These calculated values have been blurred a little, so none is exact

Task: estimate the approximate HSE06 result for a H–B defect pair (Hᵢ–B(N)) in h-boron nitride.
Answer: pair binding energy (neutral defects, positive = bound) 3.08 eV

Q: What does approximate HSE06 give for a Ti–Si defect pair (TiAl–SiAl) in α-alumina [R3̄c]?
A: The pair binding energy ((Si(Al)-Ti(Al))²⁻ from Si(Al)⁻ + Ti(Al)⁻, positive = bound) is 0.21 eV.

Task: estimate the approximate r2SCAN result for S diffusing interstitially in SiO₂ (silica) [P3₂21] (α-quartz, neutral charge state).
Answer: Em along [0 0 1] 1.3 eV

Q: What does approximate HSE06 give for a vacancy–Sr defect pair (VO–SrZr) in baddeleyite (zirconia)?
A: The trap level Et − Ev (2-/-) is 4.81 eV.

Q: What does approximate HSE06 give for a Si–S defect pair (SiGa–SN) in wurtzite gallium nitride [P6₃mc]?
A: The pair binding energy ((S(N)-Si(Ga))²⁺ from S(N)⁺ + Si(Ga)⁺, positive = bound) is -0.65 eV.

Q: What does approximate r2SCAN give for vacancy-assisted diffusion of substitutional N on O sites in HfSiO₄ (hafnium silicate) [I4₁/amd] (zircon-type, 1+ charge state) (remark: In r2SCAN a form with the empty site further from the guest, or the host further rearranged, lies up to 0.4 eV below the lowest compact form)?
A: The Em along [1 0 0] is 2.51 eV.

Q: What does approximate r2SCAN give for vacancy-assisted diffusion of substitutional Cu on Cd sites in CdTe (cadmium telluride) [F4̄3m] (zinc-blende, 2- charge state, unpaired electrons: 1)?
A: The E_mig for 3D diffusion is 1.21 eV.

Task: estimate the approximate HSE06 result for a Zn–Ti defect pair (ZnGa–TiGa) in monoclinic gallium oxide.
Answer: pair binding energy ((Ti(Ga)-Zn(Ga))²⁺ from Ti(Ga)⁺ + Zn(Ga)⁺, positive = bound) -0.03 eV

Task: estimate the approximate HSE06 result for Al on Hf's site next to F on O's site in HfZrO4 [Pc] (an ordered alloy).
Answer: pair binding energy ((Al(Hf)-F(O))⁰ from Al(Hf)⁻ + F(O)⁺, positive = bound) 0.63 eV

Q: What does approximate r2SCAN give for Ge diffusing interstitially in ZnTe (zinc telluride) [F4̄3m] (zinc-blende, 2+ charge state)?
A: The E_mig for 3D diffusion is 1.22 eV.

Task: estimate the approximate HSE06 result for a Mg–Cu defect pair (MgGa–CuGa) in zinc-blende gallium arsenide [F4̄3m].
Answer: pair binding energy ((Cu(Ga)-Mg(Ga))⁻ from Cu(Ga)⁰ + Mg(Ga)⁻, positive = bound) 0.05 eV

Q: What does approximate r2SCAN give for Ru diffusing interstitially in HfO₂ (hafnium oxide) [Pca2₁] (polar orthorhombic, 2+ charge state)?
A: The Em along [0 0 1] is 3.55 eV.

Q: What does approximate HSE06 give for Li on Zn's site next to a vacancy of Zn in wurtzite ZnO [P63mc] (remark: Li_Zn probably holds its hole too weakly here)?
A: The pair binding energy ((Li(Zn)-V(Zn))⁻ from Li(Zn)⁻ + V(Zn)⁰, positive = bound) is 0.22 eV.

Q: What does approximate r2SCAN give for Cl migration by the vacancy mechanism in GeO2 [P3121] (α-quartz, on O's site, paired with a vacancy of O, charge +3) (remark: The guest and the vacancy have formal charges of one sign, so they may repel, and be kept together only by the definition)?
A: The Em along [0 0 1] is 2.79 eV.

Q: What does approximate HSE06 give for a vacancy–F defect pair (VAl–FO) in rhombohedral lanthanum aluminate [R3̄c] (remark: the host may rearrange around F_O–v_Al(+1))?
A: The trap level Et − Ev (2-/+) is 0.58 eV.

Task: estimate the approximate HSE06 result for Si on B's site next to Si on B's site in cubic BAs [F-43m].
Answer: trap level Et − Ev (0/+) 1.3 eV